Q: What does ML-r2SCAN+U+rVV10 give for Mn(TeO4)2 (space group Fddd) (at 300 K)?
A: The frequency at 90% cumulative lattice thermal conductivity is 196 1/cm.

Task: estimate the ML-r²SCAN result for potassium vanadyl phosphate (space group P2_12_12_1) (at 300 K).
Answer: frequency at 90% cumulative lattice thermal conductivity 230 1/cm

Q: What does ML-r²SCAN give for Cu2Co6O5(BO3)4 (space group Cm) (at 300 K)?
A: The frequency at 90% cumulative lattice thermal conductivity is 183 1/cm.

Q: What does ML-r2SCAN+U give for ordered Zn0.2Mg0.8O (space group Immm) (at 300 K)?
A: The frequency at 90% cumulative lattice thermal conductivity is 363 1/cm.